Estimates, from a fitted model

For each compound: ML-estimated volume per atom [Å³ per atom]; ML-estimated bulk modulus K [GPa]; ML-estimated enthalpy of formation [eV/atom]; ML-estimated shear modulus [GPa]; ML-estimated thermal conductivity λ [W/(cm K)]
C6H4O5AsMo, 12.08, 15.6, -0.58, 9.8, 0.0234
SrMg2V2O8, 12.19, 89, -2.88, 49.4, 0.0257
DyZnB5O10, 9.01, 183, -2.84, 91, 0.055
Ga2Te5H2S2, 25.7, 21.2, -0.29, 12.7, 0.0126
TmMnSi, 18.12, 104, -0.64, 63, 0.0374
Ba10BiH6S, 31.4, 22.6, -0.76, 11.7, 0.0123
Ho2TiSeO4, 14.60, 125, -3.37, 57, 0.0209
K2GaSO4F3, 14.58, 33.4, -2.41, 19.4, 0.0139
Ag2H6Si4Se2O7F6, 13.53, 25.5, -1.94, 11.3, 0.0108
rubidium sodium indium arsenide Rb2NaInAs2, 31.1, 23.7, -0.57, 13.4, 0.0089
NiAg2Ge3S8, 20.8, 37.4, -0.42, 17.7, 0.0080
Ca2.84Sr0.16P2O8, 12.09, 96, -3.26, 47.5, 0.0227
SiCuBiO3F3, 12.46, 68, -2.34, 37.1, 0.0210
lithium indium sulfide Li17In5S16, 19.44, 36.8, -1.29, 20.1, 0.0344
Na6Fe2MoC4O16, 11.87, 56, -1.86, 23.9, 0.0170
intermetallic Bi3Nb5, 21.3, 101, -0.09, 40.2, 0.0433
HfHg2, 20.5, 102, -0.20, 41.1, 0.168
Rb2MgAsO9, 15.90, 40.6, -1.34, 19.2, 0.0125
intermetallic Y0.1Dy0.9, 31.5, 40.6, -0.06, 23.8, 0.078
PrAs4Rh6, 15.71, 170, -0.73, 67, 0.083
InWPO6, 13.16, 92, -2.18, 44.0, 0.057
Na2Zn3H6W3O16, 11.59, 48.5, -1.78, 25.8, 0.0159
potassium scandium tantalum oxide KScTa2O7, 14.50, 96, -3.16, 57, 0.0196
Ca2NiP2O8, 12.11, 85, -2.82, 43.0, 0.0309